Surrogate-model predictions

Formula  Method  Remark  Work of separation [J/m²]
Cmcm YSi(001) on I41/amd TiO2(101)  surrogate r2SCAN+rVV10  this method failed a lab check: work of separation  1.28
PdCoO2(01-12) grown on NiSi(001)  surrogate r2SCAN+rVV10  -  2.53
RuAl(110) bonded to LaB6(111)  surrogate r2SCAN+rVV10  this method has passed no lab check, and failed one on pairs that react  2.6
Ta2Se(001) grown on IrO2(110)  surrogate r2SCAN+rVV10  -  0.73
Pd3B(010) grown on HfMo2(111)  surrogate r2SCAN+rVV10  -  5.08
CuPd(110) bonded to YAlO3(010)  surrogate r2SCAN+rVV10  this method failed a lab check: a work of adhesion's change between two substrates  1.9
Fm-3m Al(110) on Pm-3m BaSnO3(110)  surrogate r2SCAN+rVV10  this method failed a lab check: work of separation  2.37
MgAg(111) grown on LaCuOSe(102)  surrogate r2SCAN+rVV10  this method failed a lab check: work of separation  1.07
NiO(100) grown on cubic GeTe(100)  surrogate r2SCAN+rVV10  -  0.76
Pbcn W2C(010) on I4/mcm Mo5Ge3(110)  surrogate r2SCAN+rVV10  -  5.13
IrSi(011) grown on Ti2O(01-11)  surrogate r2SCAN+rVV10  -  3.57
NbP(101) grown on NbC(100)  surrogate r2SCAN+rVV10  -  2.18
ZrRu(100) grown on MnAl(001)  surrogate r2SCAN+rVV10  -  4.6
I-42d CuPN2(100) on C2/c YNbO4(010)  surrogate r2SCAN+rVV10  -  0.92
MgAg(110) grown on Ti2AlN(0001)  surrogate r2SCAN+rVV10  -  3.1
Co2FeSi(100) grown on Ta(110)  surrogate r2SCAN+rVV10  -  4.94